Machine-learning estimates, not calculations

We ran surrogate r²SCAN+rVV10 on P-6m2 NbN(10-12) on R-3c InF3(01-12) (remark: this method failed a lab check: work of separation) and found that its ideal work of separation is 2.67 J m-2.